ML estimates for materials that may not exist (not simulated directly).

formula  space group  case  theory  E_surf [J/m^2]
Co3Ni3C(100) surface  #227  -  ML-r²SCAN  2.32
Mn2HgSe3(101) surface  #9  -  ML-r2SCAN+rVV10  0.48
In5RhPr(101) surface  #97  -  ML-PBEsol  0.96
CsNaSnSi5As4P2  P21/m  (10-2) surface  ML-r²SCAN  0.36
Mn3Cu2O8(110) surface  #212  -  ML-r2SCAN+U  1.21
ZrHfGe(100) surface  #216  -  ML-r²SCAN  1.69
AgTa2LiO6(021) surface  #15  -  ML-r²SCAN  0.82
Fe4ZrNb(110) surface  #216  -  ML-r²SCAN  2.57